non-crystalline C$_{29}$H$_{45}$O$_{8}$Te$_{18}$ (2.336 g/cc) / ML-r2SCAN+rVV10 (remark: a learned potential made the glass) / Young modulus: 92 GPa
amorphous Ag44Sb27Se29 / ML-r2SCAN+rVV10 (remark: a learned potential made the glass) / Young modulus: 36.6 GPa
non-crystalline Ge$_{16}$P$_{80}$Te$_{4}$ / ML-r2SCAN+rVV10 (remark: a learned potential made the glass) / Young modulus: 39.4 GPa
amorphous S46Si54 / ML-r2SCAN+rVV10 (remark: a learned potential made the glass) / Young modulus: 33.3 GPa
a-Ir$_{0.9}$Zr$_{0.1}$ / ML-DFT-r2SCAN (remark: a learned potential made the glass; the modulus is about 15% above a fully relaxed glass's) / Young modulus: 180 GPa
non-crystalline Ti$_{0.61}$Al$_{0.27}$Sc$_{0.12}$O$_{1.805}$ / ML-r2SCAN+rVV10 (remark: a learned potential made the glass) / Young modulus: 135 GPa
non-crystalline B$_{12}$Ga$_{5}$Sb$_{13}$Se$_{70}$ / ML-r2SCAN+rVV10 (remark: a learned potential made the glass) / Young modulus: 18.5 GPa
non-crystalline Ta$_{0.57}$La$_{0.31}$Si$_{0.12}$O$_{2.13}$ / ML-r2SCAN+rVV10 (remark: a learned potential made the glass) / Young modulus: 83 GPa
non-crystalline Ga$_{0.42}$Ti$_{0.39}$Al$_{0.19}$O$_{1.695}$ / ML-r2SCAN+rVV10 (remark: a learned potential made the glass) / Young modulus: 120 GPa
non-crystalline AlO$_{x}$N$_{y}$ (N/(N+O) = 0.79) / ML-r2SCAN+rVV10 (remark: a learned potential made the glass) / Young modulus: 224 GPa
non-crystalline La$_{0.57}$Si$_{0.43}$O$_{1.715}$ / ML-r2SCAN+rVV10 (remark: a learned potential made the glass) / Young modulus: 77 GPa
amorphous Fe74Cr26 oxide / ML-r2SCAN+rVV10 (remark: a learned potential made the glass) / Young modulus: 88 GPa
amorphous Al50Si27Ba23 oxynitride with 19% N / ML-r2SCAN+rVV10 (remark: a learned potential made the glass) / Young modulus: 90 GPa
amorphous Si95Ca5 oxynitride with 67% N / ML-r2SCAN+rVV10 (remark: a learned potential made the glass) / Young modulus: 189 GPa
amorphous Nb88Ba10Zr2 oxynitride with 30% N / ML-r2SCAN+rVV10 (remark: a learned potential made the glass) / Young modulus: 99 GPa
non-crystalline Ge$_{73}$N$_{27}$ (2.362 g/cc) / ML-r2SCAN+rVV10 (remark: a learned potential made the glass) / Young modulus: 110 GPa